{"formula": "MoNiSi", "sg": "Pnma", "case": "(210) facet", "xc": "ML-r2SCAN", "vacuum work function [eV]": 4.83}